Estimates, from a fitted model

For each compound: ML-estimated average atomic volume [Å³]; ML-estimated formation enthalpy [eV/atom]; ML-estimated incompressibility [GPa]; ML-estimated Debye temperature [kelvin]
Mg2H2S2O9, 10.66, -2.00, 49, 529
Ba₂Sn₂ZnO₇, 14.63, -2.41, 120, 375
NiPPd, 12.49, -0.54, 170, 267
Pr₃GeSe₂N₃, 19.84, -1.55, 90, 294
LiFeTe₂O₆, 13.43, -1.48, 52, 322
InCl3O9, 15.16, -0.34, 19, 228
C4H6F2N2OV, 9.74, -0.66, 19, 334
AgEr₂In₃S₈, 23.1, -1.24, 70, 240
Ta3VTe6, 25.2, -0.47, 47, 179
CdCuS₂O₆, 13.44, -1.32, 46, 306
PtGa₅, 17.16, -0.34, 90, 291
Cs₂Hg(SnSe₃)₂, 33.6, -0.75, 17, 131
EuB₃ (Pm3̄m, cubic), 12.31, -0.52, 130, 489
BaNa₆IrPd₃F₂₄, 14.10, -2.32, 34, 262
Rb₂Ca₄As₂WO₁₃, 15.45, -2.57, 69, 365
KNd₂Ag₃Te₅, 30.5, -1.02, 37, 172
LaB₅S₁₁I, 23.1, -0.77, 23, 236
LiH₃Ir₂S₆, 15.34, -0.49, 54, 277
MnH₃CO₅, 9.24, -1.43, 41, 399
Ta2Sn3Pt3O14, 12.05, -1.85, 200, 401
K₃Rb₃NdMg₃I₁₅, 42.8, -1.53, 13, 121
Ba5Co2Sb4I2, 36.0, -1.09, 31, 172
NdAu₂O₄ (Pnma, orthorhombic), 13.69, -1.49, 140, 297
F₄NaO₄RbV₂, 14.64, -2.68, 34, 307